Values estimated by a neural network for real and hypothetical materials (not calculations).

compound	theory	remark	effective work function [eV]
TaNb on amorphous HfSiO4	ML-r2SCAN	a learned potential made the glass; this method failed a lab check	4.1
crystalline Ba3Ag gate on a-HfO2, interfacial oxygen 7 nm⁻²	ML-r2SCAN	a learned potential made the glass; this method failed a lab check	3.5
largely disordered strontium gate on a-SiO2	ML-r2SCAN	a learned potential made the glass; this method failed a lab check	2.8
ruthenium gate on a-SiO2	ML-r2SCAN	a learned potential made the glass; this method failed a lab check	4.4
PbCo on amorphous ZrO2	ML-r2SCAN	a learned potential made the glass; this method failed a lab check	4.2
crystalline SiOsN2 gate on a-Al2O3, interfacial oxygen 7 nm⁻²	ML-r2SCAN	a learned potential made the glass; this method failed a lab check	5.5
largely disordered lutetium gate on a-HfO2, interfacial oxygen 7 nm⁻²	ML-r2SCAN	a learned potential made the glass; this method failed a lab check	3.4
LuMo gate on a-SiO2	ML-r2SCAN	a learned potential made the glass; this method failed a lab check	3.3
largely disordered Rh3Al on amorphous HfO2	ML-r2SCAN	a learned potential made the glass; this method failed a lab check	4.5
Ti3Cd gate on a-HfO2, interfacial oxygen 2 nm⁻²	ML-r2SCAN	a learned potential made the glass; this method failed a lab check	3.6
Mo3Ir gate on a-ZrO2	ML-r2SCAN	a learned potential made the glass; this method failed a lab check	4.1
crystalline PtMoC2 gate on a-Al2O3, interfacial oxygen 2 nm⁻²	ML-r2SCAN	a learned potential made the glass; this method failed a lab check	4.7
RuMo gate on a-SiO2	ML-r2SCAN	a learned potential made the glass; this method failed a lab check	4.1
Bi3Hf on amorphous HfO2	ML-r2SCAN	a learned potential made the glass; this method failed a lab check	3.8
largely disordered LuPt gate on a-HfO2	ML-r2SCAN	a learned potential made the glass; this method failed a lab check	3.5
largely disordered VOs gate on a-Al2O3	ML-r2SCAN	a learned potential made the glass; this method failed a lab check	4.4
PtV on amorphous ZrO2	ML-r2SCAN	a learned potential made the glass; this method failed a lab check	4.3
crystalline Ti3TaN4 gate on a-Al2O3, interfacial oxygen 2 nm⁻²	ML-r2SCAN	a learned potential made the glass; this method failed a lab check	4.1
crystalline TaYN2 on amorphous Al2O3 with 2 O/nm² between them	ML-r2SCAN	a learned potential made the glass; this method failed a lab check	3.8
Sc3Cd gate on a-HfO2	ML-r2SCAN	a learned potential made the glass; this method failed a lab check	3.3
Ga3Hf gate on a-Al2O3	ML-r2SCAN	a learned potential made the glass; this method failed a lab check	4.0
strontium gate on a-HfSiO4	ML-r2SCAN	a learned potential made the glass; this method failed a lab check	3.6
TcTi gate on a-ZrO2, interfacial oxygen 2 nm⁻²	ML-r2SCAN	a learned potential made the glass; this method failed a lab check	3.9
Sc3Ti gate on a-SiO2	ML-r2SCAN	a learned potential made the glass; this method failed a lab check	3.3